Estimates, from a fitted model

Table. ML-estimated formation enthalpy [eV/atom].
Rb2SrO2 = -1.9
CsCuS$_{2}$ = -0.74
NiW$_{3}$ = 0.04
Na$_{4}$ZnSe$_{3}$ = -1.2
Co$_{2}$Ag$_{9}$Sb$_{3}$Se$_{14}$ = -0.20
Sb$_{3}$Pd = -0.28
HfAl$_{0.3}$Zn$_{2.7}$ = -0.32
SrPt6 = -0.36